# Estimates from a network trained on simulations for known or invented materials

Compound	Symmetry	Method	Estimated band gap [eV]
ScCrO<sub>4</sub>Br	P2<sub>1</sub>/c, monoclinic	ML-r2SCAN	1.30